Ba₂ZrWO₆ (space group P6̄, No. 174) by ML-r²SCAN+U shifted to the HSE06 gap -> refractive index at 589 nm 2.3
ScFeSi₁₇Ge₃N₂₉ (space group P1̄, No. 2) by ML-r²SCAN shifted to the HSE06 gap + SOC -> refractive index at 589 nm 2.1
Fr₃O₄I (space group Imm2, No. 44) by ML-r²SCAN+rVV10 shifted to the HSE06 gap -> refractive index at 589 nm 1.8
O₂H₈N₂ (space group P2₁/c, No. 14) by ML-r²SCAN+rVV10 shifted to the HSE06 gap -> refractive index at 589 nm 1.6
NiCr₂GeO₆ (space group R3, No. 146) by ML-r²SCAN+U shifted to the HSE06 gap -> refractive index at 589 nm 2.2
SrHfN₂ (space group P3̄c1, No. 165) by ML-r²SCAN shifted to the HSE06 gap -> refractive index at 589 nm 3.2
TlNpBaBr6 (space group P-31c) by ML-r²SCAN+U+rVV10 shifted to the HSE06 gap -> refractive index at 589 nm 1.8
Tl₃ZnBr₅ (space group I4/mcm, No. 140) by ML-r²SCAN+rVV10 shifted to the HSE06 gap -> refractive index at 589 nm 2.3
NaBaCoH₆ (space group F4̄3m, No. 216) by ML-r²SCAN shifted to the HSE06 gap -> refractive index at 589 nm 1.9
Pt₃O₄ (space group P2₁/c, No. 14) by ML-r²SCAN+rVV10 shifted to the HSE06 gap -> refractive index at 589 nm 3.9
α-CdP₂ by ML-r²SCAN+rVV10 shifted to the HSE06 gap -> refractive index at 589 nm 3.4
Ba2B5O9F (space group Pnn2) by ML-r²SCAN shifted to the HSE06 gap -> refractive index at 589 nm 1.6
Ca₃WO₆ (space group R3̄, No. 148) by ML-r²SCAN shifted to the HSE06 gap -> refractive index at 589 nm 2.0
Sc₂Te₂S₂O₁₃ (space group P1̄, No. 2) by ML-r²SCAN shifted to the HSE06 gap -> refractive index at 589 nm 1.9
C₁₂H₁₂O₄ (space group C2/m, No. 12) by ML-r²SCAN+rVV10 shifted to the HSE06 gap -> refractive index at 589 nm 1.7
Si₂O(BO₃)₂ (space group Pnn2, No. 34) by ML-r²SCAN+rVV10 shifted to the HSE06 gap -> refractive index at 589 nm 1.5